Surrogate-model predictions

{"compound": "Fm-3m Ni(111) on C2/c Cu6Sn5(110)", "method": "ML-estimated r2SCAN+rVV10", "ideal work of separation (W_sep) [J/m2]": 2.84}
{"compound": "tetragonal Ba3In2O6 (001) with a cubic C (111) overlayer", "method": "ML-estimated r2SCAN+rVV10", "ideal work of separation (W_sep) [J/m2]": 0.84}
{"compound": "bcc W (100) with a hexagonal LaGa2 (0001) overlayer", "method": "ML-estimated r2SCAN+rVV10", "ideal work of separation (W_sep) [J/m2]": 3.98}
{"compound": "Cu3Au (111) on C40-structured VSi2 (0001)", "method": "ML-estimated r2SCAN+rVV10", "remark": "this method has passed no lab check, and failed one on pairs that react", "separation work [J/m2]": 3.13}